compound	method	VBO (SrF$_2$ − BeSe) [eV]
SrF$_2$ (111)/BeSe (110) junction	ML-r2SCAN+rVV10 with HSE06 band edges	-4.91